Learned estimates of DFT results for materials that may not exist (not simulated directly).

Compound; Space group; Case; Functional; Remark; Result
Mg4SnSbP2; P-1; (100) surface; ML-r²SCAN+rVV10; -; ionization energy 4.4 eV
Pd5B2; C2/c; (001) surface; ML-r²SCAN; -; work function 4.7 eV
Hf3Pa9Ge4; Pm-3m; (221) surface; ML-PBEsol; -; work function 3.5 eV
Sr3SiO; Imma; Sr_i diffusion, ion charge: 2, path: the easiest; ML-r²SCAN on a learned potential's paths; -; migration barrier 0.1 eV
Sr5Cr2W3O20; P21/m; at 300 K; ML-r²SCAN; -; isotopically pure lattice thermal conductivity 0.9 W/(m K)
Sr2CaMgSbAsF2; P-1; -; ML-r²SCAN; -; mean electron mass 0.5 m_e
P-6m2 NbN(10-10)/Fm-3m LiCl(100) junction; -; -; ML-r²SCAN+rVV10; this method failed a lab check; work of separation 0.3 J/m²
Zn(0001) on WSi2(110) (molybdenum disilicide structure); -; -; ML-r²SCAN+rVV10; this method failed a lab check; work of separation 2.0 J/m²
RbLa2AgO2S2; P-4m2; -; ML-HSE06; -; predicted band gap 3.2 eV
LaMnTc2BIr; P21/m; -; ML-r²SCAN; -; phonon-limited resistivity at 300 K 105 μΩ cm
Lu3Gd5O12; Ia-3d; Gd and Lu on each other's sites, charge: 0; ML-r²SCAN; -; energy to exchange two nearby atoms 0.1 eV
Zn3Sn3Te2O4; P31m; -; ML-r²SCAN+rVV10; -; mean electron mass 0.4 m_e
a-Ta0.9Y0.1O2.4 gate dielectric on GaAs; -; -; ML-r²SCAN with hybrid band edges; "a learned potential made the glass; this method failed a lab check"; electron barrier 1.2 eV
Cmcm CaSO4(001) grown on P4/nmm ThOTe(001); -; -; ML-r²SCAN+rVV10 with HSE06 band edges; -; valence offset (film less substrate) -3.0 eV
CdTe(110)/CoGa3 interface; -; -; ML-r²SCAN with HSE06 band edges; this method failed a lab check; electron barrier 0.2 eV
SrSnTeO6; P312; Si interstitial (Si_i), in the growth that favours it most; ML-r²SCAN with HSE06 band edges; further charges may be stable; formation energy with Fermi level in mid gap 3.3 eV
P63/mmc Pr(0001)/I41/a CaMoO4(001); -; -; ML-r²SCAN+rVV10 with HSE06 band edges; "this method failed a lab check; 4f levels left out"; electron barrier 0.4 eV
Zr10IrSn5; I422; -; ML-r²SCAN; -; predicted band gap 0.0 eV
amorphous Ge51Sn35Zr10Zn4 oxide; -; -; ML-r²SCAN+rVV10; a learned potential made the glass; Young's modulus 89 GPa
CaCo2Si2; I4/mmm; -; ML-r²SCAN, quasi-harmonic to first order; -; mean linear thermal expansion at 300 K by r2SCAN 10 10⁻⁶/K
Dy2Ge6Se9; R-3m; vacancy-mediated Dy self-diffusion, ion charge: 2, path: the easiest; ML-HSE06 on a learned potential's paths; -; migration barrier 1.4 eV
CuZn2GaS4; Cm; -; ML-r²SCAN; -; mean electron mass 0.19 m_e
Zr2In2Si3Se3S8; Pmn21; at 300 K; ML-r²SCAN+rVV10; -; isotopically pure lattice thermal conductivity 0.7 W/(m K)
Pm-3n Mo3Ge(100)/Pm-3m CsAu(110); -; -; ML-r²SCAN+rVV10 with HSE06 band edges; this method failed a lab check; electron barrier 0.0 eV
Mg6Fe2Hg; Immm; (011) surface; ML-r²SCAN; -; surface energy 0.9 J/m2
Fe(110) bonded to BaO(110) (rock salt type); -; -; ML-r²SCAN+rVV10 with HSE06 band edges; -; electron barrier 0.1 eV
Sn4WSiO9; I-4; (001) surface; ML-r²SCAN+rVV10; -; ionization energy 5.9 eV
P-3m1 Ta2C(01-11)/P21/m Bi2In4S9(100); -; -; ML-r²SCAN+rVV10 with HSE06 band edges; this method failed a lab check; electron barrier 0.2 eV
Gd2Al4O9; P-3c1; interstitial Mg; an ML model of the study of a defect (r²SCAN, against HSE06's band edges); further charges may be stable; defect's formation energy in mid-gap, under the growth that favours it 1.1 eV
R-3m LiPb(11-20)/C2/c ZnSiO3(110) junction; -; -; ML-r²SCAN+rVV10; this method failed a lab check; work of separation 1.1 J/m²
a-Sc0.49Al0.41Si0.1Ox; -; -; ML-r²SCAN; a learned potential made the glass; predicted gap with tail states 4.2 eV
Zn3Zr2TiN6; P31m; (11-22) surface; ML-r²SCAN; -; ionization energy 4.6 eV